Estimates from a network trained on simulations (not simulated directly):

interface of Sr0.5Pb0.5Ti0.75Ge0.25O3 with K0.5Ag0.5Nb0.75Sb0.25O3, coherently strained to (001)-oriented KTaO3
functional: an ML model of a dielectric-dependent hybrid with spin–orbit coupling
remark: this method failed a lab check
valence band discontinuity ΔEv (positive if higher in Sr0.5Pb0.5Ti0.75Ge0.25O3): 0.77 eV

SrHfO3/Sr0.5Pb0.5Hf0.5Ti0.5O3 on PrScO3(001)
functional: an ML model of a dielectric-dependent hybrid with spin–orbit coupling
remark: this method failed a lab check
valence band discontinuity ΔEv (positive if higher in SrHfO3): -1.34 eV

interface of BiLuO3 with LaScO3, coherently strained to (001)-oriented AgNbO3
functional: an ML model of a dielectric-dependent hybrid with spin–orbit coupling
remark: this method failed a lab check
valence band discontinuity ΔEv (positive if higher in BiLuO3): 1.04 eV

interface of KNbO3 with BaxSr1−xHfO3 (x = 0.5), coherently strained to (001)-oriented Sr0.5Pb0.5TiO3
functional: an ML model of a dielectric-dependent hybrid with spin–orbit coupling
remark: this method failed a lab check
valence band discontinuity ΔEv (positive if higher in KNbO3): 0.26 eV

interface of SrTiO3 with KxAg1−xNbO3 (x = 0.5), coherently strained to (001)-oriented SrZrO3
functional: an ML model of a dielectric-dependent hybrid with spin–orbit coupling
remark: this method failed a lab check
valence band discontinuity ΔEv (positive if higher in SrTiO3): 0.01 eV

β-AlIn0.25Ga0.75O3/β-Al1.5In0.25Ga0.25O3 on β-In0.25Ga1.75O3(001)
functional: an ML model of a dielectric-dependent hybrid with spin–orbit coupling
remark: this method failed a lab check
valence band discontinuity ΔEv (positive if higher in β-AlIn0.25Ga0.75O3): 0.17 eV

interface of β-AlxIn1−xGaO3 (x = 0.5) with β-Ga2O3, coherently strained to (001)-oriented β-AlIn0.25Ga0.75O3
functional: an ML model of a dielectric-dependent hybrid with spin–orbit coupling
remark: this method failed a lab check
valence band discontinuity ΔEv (positive if higher in β-Al0.5In0.5GaO3): 0.26 eV

interface of AgNbO3 with LaAlxIn1−xO3 (x = 0.5), coherently strained to (001)-oriented LaScO3
functional: an ML model of a dielectric-dependent hybrid with spin–orbit coupling
remark: this method failed a lab check
valence band discontinuity ΔEv (positive if higher in AgNbO3): 0.92 eV

interface of β-Al0.25In0.5Ga1.25O3 with β-AlInxGa1−xO3 (x = 0.25), coherently strained to (−201)-oriented β-In0.25Ga1.75O3
functional: an ML model of a dielectric-dependent hybrid with spin–orbit coupling
remark: this method failed a lab check
valence band discontinuity ΔEv (positive if higher in β-Al0.25In0.5Ga1.25O3): 0.37 eV

β-Al0.5Ga1.5O3/β-Al0.75In0.5Ga0.75O3 on β-Al1.5In0.25Ga0.25O3(010)
functional: an ML model of a dielectric-dependent hybrid with spin–orbit coupling
remark: this method failed a lab check
valence band discontinuity ΔEv (positive if higher in β-Al0.5Ga1.5O3): -0.03 eV

interface of β-(AlxGa1−x)2O3 (x = 0.25) with β-(AlxGa1−x)2O3 (x = 0.625), coherently strained to (001)-oriented β-Ga2O3
functional: an ML model of a dielectric-dependent hybrid with spin–orbit coupling
remark: this method failed a lab check
valence band discontinuity ΔEv (positive if higher in β-Al0.5Ga1.5O3): 0.21 eV

YGa0.75Lu0.25O3/SrSnO3 on Ba0.5Pb0.5TiO3(001)
functional: an ML model of a dielectric-dependent hybrid with spin–orbit coupling
remark: this method failed a lab check
valence band discontinuity ΔEv (positive if higher in YGa0.75Lu0.25O3): 0.88 eV